Provenance: each value below was estimated by a machine-learned model emulating the named method, and none was calculated or measured. Some random noise has been added.

Modelling SiGe (F-43m) containing Mg occupying one Si site and F on the Si sublattice as nearest neighbours with surrogate HSE06, one finds that the pairing energy (isolated neutral defects minus neutral pair, positive if bound) is about 1.2 eV.
Evaluating the neutral-pair binding energy (positive when the pair is more stable than its separate neutral parts) for interstitial Mo adjacent to Ti substituting for Ge in germanium with surrogate HSE06 gives 1.6 eV.
The surrogate r2SCAN+rVV10 prediction for the relaxed interfacial work of separation of CuZn(110)/TaSi2(11-21) (C40 structure) with 5.2e14 N atoms per square centimetre between film and substrate (remark: this method has passed no lab check, and failed one on pairs that react) is about 1.6 J/m2.
Checked the surrogate r2SCAN segregation energy (negative when the best interface site is more stable than a site inside the semiconductor) for an extra O atom between lattice sites located at the Si(001)/amorphous TaYO4 boundary (remark: an idealized interface; a learned potential made the glass) and got about -1.3 eV.
Note that the surrogate HSE06 complex binding energy (sum of the two neutral formation energies minus that of the neutral pair) for a vacant O site directly beside the W_Y substitutional defect in Y2O3 is about 0.6 eV.
The surrogate r2SCAN number for the solute segregation energy (energy with the dopant at its preferred interface site less that with it in the semiconductor) of Bi occupying one Si site at the plane of contact between ScSi and Si(111) (remark: an idealized interface) is about -1.1 eV.
This section concerns the 1NN complex of a single Ti interstitial with Sc at an interstitial site in Si, whose pair binding strength (energy by which the neutral pair lies below its separate neutral constituents) in surrogate HSE06 is 1.2 eV.
Question: For ZrGe on SiGe(110) with one Na atom in an interstitial position at the interface (remark: an idealized interface), what is the segregation energy (energy change on moving the dopant from inside the semiconductor to its most stable interface site) in surrogate r2SCAN? Answer: -0.7 eV.
Turning to Ru(0001) on delafossite-type PdCoO2(01-12) with Mn at 0.42 monolayer coverage between them (remark: not checked against measurements), the surrogate r2SCAN relaxed work of separation (cost per unit area of detaching the film, with the impurity on the more favourable face) amounts to about 2.6 J/m2.
Surrogate HSE06 predicts the neutral-pair binding energy (positive when the pair is more stable than its separate neutral parts) for F at a site normally held by Ge in the first coordination shell of an interstitial Ag atom in Ge (Fd-3m) to be 2.3 eV.
The surrogate r2SCAN functional places the segregation energy (energy change on moving the dopant from inside the semiconductor to its most stable interface site) for Pt at an interstitial site at the junction of Ta2B (relaxed from COD 1511330) and Si(110) (remark: an idealized interface) at -2.9 eV.
If you need the relaxed interfacial work of separation for andalusite-type Al2SiO5(001) coated with Pt(111), with F at a coverage of 0.82 ML at the boundary (remark: not checked against measurements), surrogate r2SCAN gives 0.92 J/m².
For S occupying one Ge site and interstitial H in adjacent positions in the SiGe, ordered as zinc blende (the real alloy is random) lattice, the neutral binding energy (referenced to the two isolated neutral defects, positive if pairing is favoured) at the surrogate HSE06 level of theory is 2.30 eV.
The segregation energy (energy change on moving the dopant from inside the semiconductor to its most stable interface site) that surrogate r2SCAN assigns to the ZrPt3/Si(111) interface with an interstitial vanadium atom (remark: an idealized interface) is -1.9 eV.
